Surrogate-model predictions

diamond-cubic Ge (Fd-3m), Zn on Ge's site next to a vacancy of Ge / ML-estimated HSE06 hybrid DFT (remark: shallow levels aren't counted) / transition level above valence band (-2/-3): 0.64 eV
GaP, missing phosphorus atom adjacent to substitutional beryllium on the gallium site (v<sub>P</sub>–Be<sub>Ga</sub>) / ML-HSE06 hybrid DFT / binding energy (positive if they attract) (Be_Ga(-1) + v_P(-1) → Be_Ga–v_P(-2)): -0.27 eV
2H-S<sub>2</sub>W (P6<sub>3</sub>/mmc), nitrogen interstitial adjacent to substitutional selenium on the sulfur site (N<sub>i</sub>–Se<sub>S</sub>) / ML-predicted HSE06 hybrid DFT (remark: shallow levels aren't counted) / transition level above valence band (0/-1): 0.91 eV
O<sub>4</sub>SiZr (I4<sub>1</sub>/amd), lithium interstitial adjacent to substitutional tungsten on the silicon site (Li<sub>i</sub>–W<sub>Si</sub>) / ML-predicted HSE06 hybrid DFT (remark: shallow levels aren't counted) / transition level above valence band (+3/+2): 3.09 eV
4H-CSi (P6<sub>3</sub>mc), substitutional vanadium on the carbon site adjacent to substitutional tin on the silicon site / surrogate HSE06 hybrid DFT / binding energy (positive if they attract) (between neutral defects): 0.31 eV
HfO<sub>2</sub> (Pca2<sub>1</sub>), diffusion of the N<sub>O</sub>-v<sub>O</sub> complex, polar orthorhombic, q=+1 / estimated r2SCAN meta-GGA / migration barrier: 1.27 eV
zinc-blende GeSi, missing silicon atom adjacent to substitutional aluminum on the silicon site (v<sub>Si</sub>–Al<sub>Si</sub>), chemically ordered alloy / ML-predicted HSE06 hybrid DFT / binding energy (positive if they attract) (Al_Si(-1) + v_Si(+1) → Al_Si–v_Si(0)): 0.41 eV
C (Fd-3m), vanadium interstitial adjacent to a vanadium interstitial / estimated HSE06 hybrid DFT / binding energy (positive if they attract) (between neutral defects): 3.67 eV
AsGa, missing arsenic atom adjacent to substitutional titanium on the gallium site (v<sub>As</sub>–Ti<sub>Ga</sub>) / ML-estimated HSE06 hybrid DFT / binding energy (positive if they attract) (Fermi level at the valence band's top): 0 eV
MgO, chromium interstitial adjacent to substitutional aluminum on the magnesium site (Cr<sub>i</sub>–Al<sub>Mg</sub>) / surrogate HSE06 hybrid DFT / binding energy (positive if they attract) (Fermi level at the valence band's top): -1.1 eV
C-type O<sub>3</sub>Y<sub>2</sub>, substitutional zirconium on the yttrium site adjacent to substitutional barium on the yttrium site (Zr<sub>Y</sub>–Ba<sub>Y</sub>) / surrogate HSE06 hybrid DFT (remark: shallow levels aren't counted) / transition level above valence band (0/-1): 5.35 eV
beta-N<sub>4</sub>Si<sub>3</sub>, substitutional carbon on the nitrogen site adjacent to substitutional boron on the silicon site (C<sub>N</sub>–B<sub>Si</sub>) / ML-estimated HSE06 hybrid DFT / binding energy (positive if they attract) (Fermi level at the conduction band's bottom): -0.94 eV
rutile GeO<sub>2</sub>, sodium interstitial adjacent to substitutional antimony on the germanium site (Na<sub>i</sub>–Sb<sub>Ge</sub>) / ML-predicted HSE06 hybrid DFT (remark: shallow levels aren't counted) / transition level above valence band (+2/0): 3.64 eV
alpha-quartz O<sub>2</sub>Si, iron interstitial adjacent to substitutional boron on the silicon site (Fe<sub>i</sub>–B<sub>Si</sub>) / estimated HSE06 hybrid DFT / binding energy (positive if they attract) (B_Si(-1) + Fe_i(0) → B_Si–Fe_i(-1)): 0.31 eV
CdTe (F-43m), F migration by the vacancy mechanism, zinc-blende, on Te's site, paired with a vacancy of Te, charge -1 / surrogate r2SCAN meta-GGA / migration barrier: 1.71 eV
rutile SnO2 (P42/mnm), Hf on Sn's site next to interstitial vanadium (V, which isn't a vacancy) / ML-estimated HSE06 hybrid DFT / binding energy (positive if they attract) (Fermi level at mid-gap): 0.3 eV
HfO<sub>4</sub>Zr (Pc), migration of the strontium interstitial, ordered ferroelectric, q=+2 / estimated r2SCAN meta-GGA / migration barrier: 2.05 eV
theta-Al2O3 (C2/m), C on O's site next to a vacancy of O / ML-HSE06 hybrid DFT (remark: shallow levels aren't counted) / transition level above valence band (+5/+4): 0.73 eV
2H-MoS2 (P63/mmc), Lu on Mo's site next to interstitial N / ML-HSE06 hybrid DFT (remark: shallow levels aren't counted) / transition level above valence band (0/-1): 1.12 eV
monoclinic O<sub>2</sub>Zr, chromium interstitial adjacent to substitutional scandium on the zirconium site (Cr<sub>i</sub>–Sc<sub>Zr</sub>) / ML-estimated HSE06 hybrid DFT (remark: shallow levels aren't counted) / transition level above valence band (0/-1): 4.19 eV
GaSb, substitutional sulfur on the antimony site adjacent to substitutional magnesium on the gallium site (S<sub>Sb</sub>–Mg<sub>Ga</sub>) / estimated HSE06 hybrid DFT / binding energy (positive if they attract) (Fermi level at the conduction band's bottom): 0.85 eV
ceria (CeO<sub>2</sub>), nickel interstitial adjacent to substitutional silicon on the cerium site (Ni<sub>i</sub>–Si<sub>Ce</sub>) / estimated HSE06 hybrid DFT / binding energy (positive if they attract) (between neutral defects): 1.18 eV
Si (Fd-3m), Sn migration by the vacancy mechanism, diamond-cubic, on Si's site, paired with a vacancy of Si, charge -2 / ML-estimated r2SCAN meta-GGA / migration barrier: 1.57 eV
GaN, substitutional hafnium on the gallium site adjacent to substitutional carbon on the gallium site (Hf<sub>Ga</sub>–C<sub>Ga</sub>) / ML-estimated HSE06 hybrid DFT / binding energy (positive if they attract) (C_Ga(+1) + Hf_Ga(+1) + 2 e⁻ → C_Ga–Hf_Ga(0)): 0.73 eV